{"compound": "Ac2Ti9Pd3O16", "space_group": "P-3m1", "method": "ML-r2SCAN", "predicted VBM–CBM gap [eV]": 0.00}